A fitted model's guesses:

- H27C28SClO13 in P21, (30-4) surface: ML-r2SCAN+U VBM depth below vacuum 5.96 eV